Machine-learning estimates, not calculations

Q: What does ML-HSE06 give for the first-neighbour pair formed by Ge at a site normally held by Ga and Se on the O sublattice in β-Ga2O3?
A: The binding energy (positive if they attract) (Fermi level at the conduction band's bottom) is -0.07 eV.

Task: estimate the estimated HSE06 result for a Be atom occupying a Si site next to F on the O site in alpha-quartz SiO2 (P3221).
Answer: binding energy (attraction positive) for Be_Si(-1) + F_O(+1) → Be_Si–F_O(0) 2.94 eV

Task: estimate the ML-predicted HSE06 result for the Te_O-H_i complex in monoclinic HfO2.
Answer: binding energy (positive if they attract) (Te_O(+2) + H_i(+1) → Te_O–H_i(+3)) 0.1 eV

Task: estimate the surrogate HSE06 result for B(Ga) diffusing via V(Ga) [0] in GaSb (F-43m) (zinc-blende).
Answer: diffusion barrier 2.33 eV

Task: estimate the ML-estimated r2SCAN result for the Co interstitial [+2] in monoclinic ZrO2.
Answer: migration energy 3.17 eV

Task: estimate the ML-HSE06 result for F substituting for O next to Sb at an Al site in α-Al2O3.
Answer: binding energy (positive if they attract) (between neutral defects) 2.32 eV

Q: What does estimated HSE06 give for F on C's site next to interstitial C in 4H-SiC?
A: The binding energy (Fermi level at the conduction band's bottom) is 4.42 eV.

Task: estimate the ML-predicted HSE06 result for a complex of Si at a C site and a Ni interstitial in C (Fd-3m) (remark: shallow levels aren't counted).
Answer: transition level above valence band (+1/0) 2.17 eV

Q: What does ML-estimated r2SCAN give for diffusing Cr interstitials with charge 0 in wurtzite GaN?
A: The energy barrier for diffusion (excluding formation) is 1.97 eV.

Q: What does estimated r2SCAN give for vacancy-assisted Fe on Y sites (with V_Y) in charge state -2 in rhombohedral YOF?
A: The long-range migration barrier is 3.22 eV.

Task: estimate the ML-predicted r2SCAN result for vacancy-assisted Sr on Mg sites (with V_Mg) in charge state -2 in rock-salt MgO.
Answer: long-range migration barrier 2.37 eV

Q: What does ML-estimated HSE06 give for a complex of the Si_i defect and Ni at an interstitial site at nearest-neighbour separation in Si-I?
A: The binding energy (positive if they attract) (Ni_i(0) + Si_i(-1) → Ni_i–Si_i(-1)) is 0.84 eV.

Q: What does ML-predicted HSE06 give for Ca in place of one In atom paired with a Ca atom occupying an In site in bixbyite In2O3 (remark: shallow levels aren't counted)?
A: The transition level below conduction band (0/-1) is 1.42 eV.

Task: estimate the ML-r2SCAN result for Si(i) with charge +4 in SnO (P4/nmm) (tetragonal).
Answer: activation energy for migration 1.48 eV

Task: estimate the estimated HSE06 result for K on B's site next to Ta on B's site in cubic BN (remark: shallow levels aren't counted).
Answer: +2/+1 level, VBM-referenced 1.04 eV

Q: What does ML-HSE06 give for a complex of beryllium in place of one germanium atom and a Cd_Ge substitution in hexagonal GeO2?
A: The pair binding energy for a Fermi level at mid-gap is 1.04 eV.

Q: What does ML-predicted HSE06 give for C on Al moving with a neighbouring V_Al in charge state -2 in wurtzite AlN?
A: The activation energy for migration is 2.7 eV.

Q: What does ML-estimated HSE06 give for Al on W's site next to S on Se's site in bulk 2H-WSe2?
A: The neutral complex dissociation energy is 0.22 eV.

Task: estimate the ML-HSE06 result for the Be_Ge-V_Ge complex in diamond-cubic Ge (Fd-3m) (remark: shallow levels aren't counted).
Answer: -2/-3 ionization level above the VBM 0.63 eV

Q: What does ML-HSE06 give for the first-neighbour pair formed by substitutional Ag on the Sc site and the Be interstitial in bixbyite Sc2O3?
A: The E_B (neutral) is 7.92 eV.

Q: What does ML-predicted HSE06 give for N on As's site next to interstitial Na in zinc-blende GaAs (remark: shallow levels aren't counted)?
A: The +1/-1 thermodynamic level below the CBM is 0.13 eV.

Task: estimate the ML-HSE06 result for substitutional titanium on the silicon sublattice paired with interstitial fluorine in zircon, ZrSiO4.
Answer: binding energy for all-neutral constituents 0.57 eV

Task: estimate the ML-HSE06 result for a complex of a F_O substitution and germanium at a lanthanum site in rhombohedral LaAlO3.
Answer: defect-pair binding energy for F_O(+1) + Ge_La(-3) → F_O–Ge_La(-2) 0.71 eV

Task: estimate the ML-predicted HSE06 result for a nearest-neighbor pair of P at an O site and N in place of one O atom in Hf0.5Zr0.5O2 in hafnia's polar orthorhombic form, with Hf and Zr in alternate (001) planes.
Answer: fixed-charge binding energy (q = +8) 0.43 eV

Task: estimate the surrogate HSE06 result for a Co_i interstitial beside a Sc atom occupying a Si site in hafnon, HfSiO4 (remark: shallow levels aren't counted).
Answer: position of the +2/+1 level above the VBM 1.54 eV

Q: What does surrogate r2SCAN give for vacancy-mediated Re_Zn (V_Zn partner) [-1] in zinc-blende ZnTe?
A: The migration energy is 1.69 eV.

Q: What does estimated HSE06 give for Nb migration by the interstitial mechanism in GaP (F-43m) (zinc-blende, charge +4)?
A: The rate-limiting migration barrier is 2.11 eV.

Q: What does surrogate HSE06 give for the Sn_Mo substitutional defect next to a single Zn atom replacing Mo in molybdenite (MoS2) (P63/mmc)?
A: The pair binding energy at total charge 0 is 0.42 eV.

Q: What does estimated HSE06 give for a nearest-neighbor pair of an O interstitial and F in place of one P atom in zinc-blende InP (remark: shallow levels aren't counted)?
A: The +2/0 level, VBM-referenced is 0.87 eV.

Task: estimate the ML-estimated r2SCAN result for migration of the vanadium interstitial in rhombohedral LiTaO₃ (R3c, No. 161) (q=+5).
Answer: migration barrier 2.11 eV

Q: What does ML-HSE06 give for a complex of indium replacing a zinc atom and a Cl_i interstitial in wurtzite ZnO?
A: The binding energy (positive if they attract) (In_Zn(+1) + Cl_i(+1) → In_Zn–Cl_i(+2)) is -0.57 eV.